According to ML-r2SCAN+U, NiO4Si (No. 12) has a G-modulus of 61 GPa.
According to ML-DFT (r2SCAN), V5W3 (No. 65) has a heat of formation of 0.0 eV/atom.
According to ML-r2SCAN+rVV10 with HSE06 band edges, the interface between Cu(111) and X2 oxyorthosilicate-structured Y2SiO5(−111) has an electron Schottky barrier of 3.0 eV.
According to an ML model of the study of adsorption in HSE06+D4 (starting from r2SCAN's structures), a (001)-oriented surface of Al2CaO6Si (No. 2) has a Cl* adsorption energy ΔE_ads (hybrid DFT, HSE06+D4) of 1.2 eV.
At the ML-r2SCAN+rVV10 with HSE06 band edges level, P6/mmm ThIr5(0001) on P-3c1 Ca4Ta2O9(0001) (remark: this method failed a lab check) shows an electron Schottky barrier of 1.8 eV.
At the ML-DFT (r2SCAN) level, non-crystalline (SiO2)0.907(Nb2O5)0.093 (remark: a learned potential made the glass) shows a static relative permittivity of 4.9.
According to ML-DFT (r2SCAN), NaSr6Al3Hg8Pb14 (Cm) has a G-modulus of 13 GPa.
According to ML-r2SCAN+rVV10, non-crystalline (Bi2O3)0.615(Ta2O5)0.22(ZnO)0.165 (remark: a learned potential made the glass) has a tensile modulus of 56 GPa.